{"compound": "amorphous Al46Sn33Y21 oxide", "method": "an ML model of a learned potential", "density [g/cm³]": 4.17}
{"compound": "CrMnCs₂O₆", "space_group": "#2", "method": "ML-DFT-HSE06", "estimated band gap [eV]": 3.41}